Estimates, from a fitted model

For each compound: ML-estimated Debye temperature [K]; ML-estimated shear modulus [gigapascals]; ML-estimated highest Raman-active frequency [THz]; ML-estimated enthalpy of formation [eV/atom]; ML-estimated total thermal conductivity [W/(m K)]
Au-Pd compound Au₀.₇₉Pd₀.₂₁, 190 34.9 4.75 -0.07 190
gold copper phosphide (Au₂CuP₂) (Cmcm, No. 63), 210 31.2 11.8 -0.08 10
Ce3Pt4 (R-3), 170 29.4 5.38 -1.13 2.3
hafnium antimonide (Hf₃Sb), 180 51 6.26 -0.52 6.7
yttrium aluminum sulfide (Y₃AlS₆), 330 32.4 13.0 -2.13 1.9
LaFeAsO₀.₉F₀.₁, 310 44.6 13.6 -2.01 3.1
strontium calcium silver phosphide (Sr₂Ca₂AgP₃), 310 35.2 8.23 -1.17 2.0
Pd5ZnS0.06Se0.94, 270 48.0 7.19 -0.33 24
yttrium potassium selenide (YKSe₂), 260 24.9 5.95 -2.02 3.2
Ca₂TeO, 260 25.9 12.9 -2.51 3.9
Sr₂Mn₁.₉Zn₀.₁CuP₂O₂ (I4/mmm, No. 139), 310 51 15.1 -1.61 2.3
chromium sulfide (Cr₇S₈), 310 27.5 10.1 -0.86 3.5
Co₃₃Ge₁₆O₆₄, 520 68 22.6 -1.62 5.3
DySc9Mn6Si21, 540 86 13.2 -0.61 5.9
gold platinum telluride (Au₀.₄Pt₀.₆Te₂) (P-3m1, No. 164), 190 27.3 5.03 -0.20 2.2
Ca2Ru6Pt5, 300 82 8.14 -0.24 18
La0.04Eu1.96W2O7, 350 57 22.3 -2.81 2.6
ZrY2, 250 26.0 4.79 -0.06 12
praseodymium nickel germanide (Pr₂Ni₉Ge), 350 57 8.73 -0.35 14
Pd0.24Ir0.76, 380 160 6.23 0.03 110
sodium gallium phosphide (Na₂GaP), 320 19.2 9.43 -0.45 2.5
europium hafnium oxide (Eu₂Hf₂O₇), 440 93 22.0 -3.71 2.8
Mn2AlC, 590 93 19.6 -0.20 17
Ba₃GeO₅, 310 37.0 22.5 -2.84 1.6